Learned estimates of DFT results for materials that may not exist

We ran ML-r²SCAN+rVV10 with HSE06 band edges on Sb(0001) in contact with GaPO₄(01−12) and found that its n-SBH is 2.20 eV.
We ran ML-r²SCAN+rVV10 with HSE06 band edges on Ca(001) in contact with LiYF₄(101) and found that its n-SBH is 1.97 eV.
We ran ML-r²SCAN+rVV10 with HSE06 band edges on Cu(001) in contact with ThO₂(110) and found that its n-SBH is 3.01 eV.
When CuZn(110) in contact with YF₃(010) is calculated with ML-r²SCAN+rVV10 with HSE06 band edges, the n-SBH is 3.90 eV.